According to ML-r²SCAN+rVV10 with HSE06 band edges, R-3m Pt2Te3(0001) on R-3m KSmS2(0001) (remark: this method failed a lab check; 4f levels left out) has a Schottky barrier to the conduction band of 2.87 eV. According to ML-r²SCAN+rVV10 with HSE06 band edges, the Cu (100) [Fm-3m]/NaAlF4 (010) [Cmcm] interface (remark: this method failed a lab check) has a Schottky barrier to the conduction band of 3.43 eV. According to ML-r²SCAN+rVV10 with HSE06 band edges, the TaB2 (0001) [P6/mmm]/Bi12GeO20 (100) [I23] interface (remark: this method failed a lab check) has a Schottky barrier to the conduction band of 0.99 eV. At the ML-r²SCAN+rVV10 with HSE06 band edges level, P-3m1 Ta2C(10-10) on P63/mmc BN(0001) (remark: this method failed a lab check) shows a Schottky barrier to the conduction band of 1.96 eV. According to ML-r²SCAN+rVV10 with HSE06 band edges, Pm-3m FeNi3(110) on Pnma SrIn2O4(100) (remark: this method failed a lab check) has a Schottky barrier to the conduction band of 0.38 eV. At the ML-r²SCAN+rVV10 with HSE06 band edges level, C2/m TaSb2(20-1) on I4/mmm BaO2(001) (remark: this method failed a lab check) shows a Schottky barrier to the conduction band of 2.70 eV. According to ML-r²SCAN+rVV10 with HSE06 band edges, Pm-3m Sc3InN(111) on P63mc CdS(10-10) (remark: this method failed a lab check) has a Schottky barrier to the conduction band of 0.07 eV. At the ML-r²SCAN+rVV10 with HSE06 band edges level, P63/mmc Hf2S(0001) on R-3m NaLuS2(0001) (remark: this method failed a lab check) shows a Schottky barrier to the conduction band of 2.19 eV. According to ML-r²SCAN+rVV10 with HSE06 band edges, the PtSe2 (0001) [P-3m1]/MoS2 (0001) [P6_3/mmc] interface (remark: this method failed a lab check) has a Schottky barrier to the conduction band of 0.67 eV. According to ML-r²SCAN+rVV10 with HSE06 band edges, the SmRh (100) [Pm-3m]/Li3TaO4 (001) [C2/c] interface, lattice match 2 (remark: this method failed a lab check; 4f levels left out) has a Schottky barrier to the conduction band of 1.84 eV. At the ML-r²SCAN+rVV10 with HSE06 band edges level, the Ti2AlC (0001) [P6_3/mmc]/Rb2Se3 (010) [Cmc2_1] interface (remark: this method failed a lab check) shows a Schottky barrier to the conduction band of 0.31 eV. At the ML-r²SCAN+rVV10 with HSE06 band edges level, the MgAg (110) [Pm-3m]/Si (100) [Fd-3m] interface (remark: this method failed a lab check) shows a Schottky barrier to the conduction band of 0.54 eV. According to ML-r²SCAN+rVV10 with HSE06 band edges, the PtSi (100) [Pnma]/Rb2S3 (110) [Cmc2_1] interface (remark: this method failed a lab check) has a Schottky barrier to the conduction band of 1.60 eV. According to ML-r²SCAN+rVV10 with HSE06 band edges, the FeAl3Si2 (001) [Pbcn]/AlInN2 (010) [Pmc2_1] [wurtzite (10-10)] interface (remark: this method failed a lab check) has a Schottky barrier to the conduction band of 0.33 eV. At the ML-r²SCAN+rVV10 with HSE06 band edges level, the InTe (110) [Fm-3m]/Ba3MgNb2O9 (0001) [P-3m1] interface (remark: this method failed a lab check) shows a Schottky barrier to the conduction band of 1.70 eV. According to ML-r²SCAN+rVV10 with HSE06 band edges, the TaAs2 (100) [C2/m]/CoS2 (100) [Pa-3] interface (remark: this method failed a lab check) has a Schottky barrier to the conduction band of 0.61 eV. At the ML-r²SCAN+rVV10 with HSE06 band edges level, P42/mnm TaO2(100) on P-3m1 ZnI2(01-11), fit 3 (remark: this method failed a lab check) shows a Schottky barrier to the conduction band of 1.03 eV. At the ML-r²SCAN+rVV10 with HSE06 band edges level, the Ag (110) [Fm-3m]/CaWO4 (001) [I4_1/a] interface, lattice match 2 (remark: this method failed a lab check) shows a Schottky barrier to the conduction band of 0.76 eV. At the ML-r²SCAN+rVV10 with HSE06 band edges level, Pnma PdSi(111) on I41/amd ZrSiO4(110) (remark: this method failed a lab check) shows a Schottky barrier to the conduction band of 1.62 eV. At the ML-r²SCAN+rVV10 with HSE06 band edges level, Pm-3m RuAl(100) on R-3 CaPdF6(01-12) (remark: this method failed a lab check) shows a Schottky barrier to the conduction band of 0.81 eV. At the ML-r²SCAN+rVV10 with HSE06 band edges level, P63/mmc Ru(10-10) on Fm-3m CaTe(100) (remark: this method failed a lab check) shows a Schottky barrier to the conduction band of 0.59 eV. According to ML-r²SCAN+rVV10 with HSE06 band edges, the Co (111) [Fm-3m]/CdSe (110) [F-43m] interface (remark: this method failed a lab check) has a Schottky barrier to the conduction band of -0.36 eV. According to ML-r²SCAN+rVV10 with HSE06 band edges, the Ti2AlC (0001) [P6_3/mmc]/NaNO3 (11-20) [R-3c] interface (remark: this method failed a lab check) has a Schottky barrier to the conduction band of 1.18 eV. At the ML-r²SCAN+rVV10 with HSE06 band edges level, P63/mmc AuSn(0001) on I41/amd In2S3(001) (remark: this method failed a lab check) shows a Schottky barrier to the conduction band of 0.03 eV. According to ML-r²SCAN+rVV10 with HSE06 band edges, I4/mcm Co2B(110) on R-3m BaSiF6(10-10) (remark: this method failed a lab check) has a Schottky barrier to the conduction band of 3.69 eV. According to ML-r²SCAN+rVV10 with HSE06 band edges, the TiAl3 (001) [I4/mmm]/Sc2Te3 (001) [Fddd] interface (remark: this method failed a lab check) has a Schottky barrier to the conduction band of 0.14 eV. At the ML-r²SCAN+rVV10 with HSE06 band edges level, the Y2C (0001) [R-3m]/CdS (110) [F-43m] interface (remark: this method failed a lab check) shows a Schottky barrier to the conduction band of -0.16 eV. At the ML-r²SCAN+rVV10 with HSE06 band edges level, the Mo3Ge (100) [Pm-3n]/AlSb (110) [F-43m] interface (remark: this method failed a lab check) shows a Schottky barrier to the conduction band of 0.95 eV. According to ML-r²SCAN+rVV10 with HSE06 band edges, Fd-3m LaNi2(100) on Pnma BiCuS2(001) (remark: this method failed a lab check) has a Schottky barrier to the conduction band of 0.10 eV. At the ML-r²SCAN+rVV10 with HSE06 band edges level, I4/mcm Mo5Si3(100) on P63cm YInO3(11-20) (remark: this method failed a lab check) shows a Schottky barrier to the conduction band of 0.22 eV. According to ML-r²SCAN+rVV10 with HSE06 band edges, P4/mmm TiAl(001) on Cmc21 Ag5SbS4(110) (remark: this method failed a lab check) has a Schottky barrier to the conduction band of 0.57 eV. According to ML-r²SCAN+rVV10 with HSE06 band edges, the Pt2Si (112) [I4/mmm]/BN (110) [F-43m] interface (remark: this method failed a lab check) has a Schottky barrier to the conduction band of 3.06 eV.